Surrogate-model predictions

Compound & Method & Remark & Work of separation W$_{sep}$ [J/m^2] \\
\hline
film of hexagonal HfB$_2$(10$\bar{1}$1) on hexagonal Zr(0001) & ML-predicted r2SCAN+rVV10 & - & 4.4 \\
C2/m Ni3Sn4(100) on Fm-3m PrN(100) & ML-predicted r2SCAN+rVV10 & this method failed a lab check: work of separation & 2.08 \\
film of tetragonal TaO$_2$(100) on L10 NbIr(101) & ML-predicted r2SCAN+rVV10 & - & 3.44 \\
Cmcm LaRh(010) on R-3m RbLaSe2(10-14) & ML-predicted r2SCAN+rVV10 & this method failed a lab check: work of separation & 0.71 \\
film of L12 ScRh$_3$(111) on rock-salt KI(110) & ML-predicted r2SCAN+rVV10 & this method failed a lab check: work of separation & 0.75 \\
film of tetragonal Ba$_4$As$_2$O(001) on monoclinic BiVO$_4$(010) & ML-predicted r2SCAN+rVV10 & - & 1.05 \\
film of fcc Co(100) on orthorhombic AgCu$_2$PS$_4$(110) & ML-predicted r2SCAN+rVV10 & this method failed a lab check: work of separation & 2.27 \\
film of SiO$_2$(100) (I$\bar{4}$2d) on trigonal Te(10$\bar{1}$0) & ML-predicted r2SCAN+rVV10 & - & 1.03 \\
film of fcc Pd(100) on tetragonal Cu$_2$S(101) & ML-predicted r2SCAN+rVV10 & this method failed a lab check: work of separation & 2.35 \\
film of tetragonal CuInSe$_2$(101) on orthorhombic BaAu$_2$P$_4$(001) & ML-predicted r2SCAN+rVV10 & - & 0.71 \\
Pm-3m NiAl(110) on I-42d AgInSe2(110) & ML-predicted r2SCAN+rVV10 & this method failed a lab check: work of separation & 1.16 \\
film of rhombohedral KPrO$_2$(10$\bar{1}$4) on monoclinic Cu$_2$SiSe$_3$(010) & ML-predicted r2SCAN+rVV10 & - & 0.78 \\
film of hexagonal TiB$_2$(10$\bar{1}$1) on cubic YPt$_3$(110) & ML-predicted r2SCAN+rVV10 & - & 4.25 \\
Fd-3m YIr2(110) on R-3c Ga2O3(01-12) & ML-predicted r2SCAN+rVV10 & this method failed a lab check: work of separation & 2.5 \\
film of cubic YIr$_2$(111) on rhombohedral Sr$_3$P$_2$O$_8$(0001) & ML-predicted r2SCAN+rVV10 & this method failed a lab check: work of separation & 1.82 \\
P63/mmc Zr3Al3C5(0001) on P63/mmc Be(0001) & ML-predicted r2SCAN+rVV10 & - & 2.47 \\
P6422 TaSi2(10-10) on Fm-3m Fe3Si(110) & ML-predicted r2SCAN+rVV10 & - & 3.62 \\
film of tetragonal AgInSe$_2$(101) on fluorite ThO$_2$(111) & ML-predicted r2SCAN+rVV10 & - & 0.42 \\
film of cubic V$_3$Sb(100) on orthorhombic W$_2$C(111) & ML-predicted r2SCAN+rVV10 & - & 4.66 \\
film of cubic NiAl(111) on α-Mg$_3$Sb$_2$(0001) & ML-predicted r2SCAN+rVV10 & this method failed a lab check: work of separation & 2.25 \\
film of C40 NbGe$_2$(10$\bar{1}$1) on hexagonal WS$_2$(0001) & ML-predicted r2SCAN+rVV10 & this method failed a lab check: work of separation & 0.43 \\
film of tetragonal ZrH$_2$(101) on cubic SrMg(100) & ML-predicted r2SCAN+rVV10 & - & 1.46 \\
film of trigonal Ti$_3$O(10$\bar{1}$0) on trigonal Ti$_6$O(10$\bar{1}$0) & ML-predicted r2SCAN+rVV10 & - & 4.95 \\
film of cubic LaZn(111) on fcc Pd(100) & ML-predicted r2SCAN+rVV10 & - & 3.9 \\
film of orthorhombic SrHfO$_3$(010) on trigonal PtS$_2$(0001) & ML-predicted r2SCAN+rVV10 & - & 0.59 \\
Cu(001) on TiSi(210) (FeB structure) & ML-predicted r2SCAN+rVV10 & this method has passed no lab check, and failed one on pairs that react & 3.18 \\
film of hexagonal Sc$_2$O$_2$S(0001) on InSe(0001) (P$\bar{6}$m2) & ML-predicted r2SCAN+rVV10 & - & 0.23 \\
film of tetragonal Sn(110) on rhombohedral Sb(01$\bar{1}$5) & ML-predicted r2SCAN+rVV10 & - & 0.75 \\
film of A15 Nb$_3$Au(110) on delafossite PtCoO$_2$(0001) & ML-predicted r2SCAN+rVV10 & - & 6.8 \\
Cmc21 WP2(010) on Fddd InOF(011) & ML-predicted r2SCAN+rVV10 & this method failed a lab check: work of separation & 0.85 \\
Au(111)–MgCO$_3$(10$\bar{1}$4) interface & ML-predicted r2SCAN+rVV10 & this method failed a lab check: a work of adhesion's change between two substrates & 0.45 \\
film of orthorhombic IrSi(011) on wurtzite-derived Zn$_2$PN$_3$(100) & ML-predicted r2SCAN+rVV10 & this method failed a lab check: work of separation & 2 \\